tetragonal Ga<sub>16</sub>Cu<sub>3</sub>Y<sub>4</sub> (No. 123) by ML-r²SCAN → plasma energy 3.96 eV
tetragonal Ca<sub>21</sub>BrCl<sub>2</sub>O<sub>36</sub> (No. 82) by ML-r²SCAN → m<sub>h</sub>* 12.1 mₑ